# Surrogate-model predictions for materials that may not exist

| crystal | space group | method | hole mass (along c) [m_e] |
|---|---|---|---|
| TlVO(PO4) | P212121 | ML-r2SCAN+U | 21.6 |
| RbIO4 | #111 | ML-r2SCAN | 15.5 |
| manganese scandium tungsten oxide MnScWO6 | #102 | ML-r2SCAN+U | 9.4 |
| sodium lithium zinc sulfide NaLiZnS2 | #156 | ML-r2SCAN | 4.5 |